{"formula": "TiZnAl", "sg": "P-6m2", "xc": "ML-DFT (r2SCAN)", "energy of formation [eV/atom]": -0.35}